formula & method & electron barrier [eV] \\
\hline
Ti (0001) bonded to CaTiO₃ (100) & ML-r²SCAN+rVV10 with HSE06 band edges & -0.01 \\
Cu₃Au (111) bonded to tetragonal zirconia-type ZrO₂ (001) & ML-r²SCAN+rVV10 with HSE06 band edges & 1.23 \\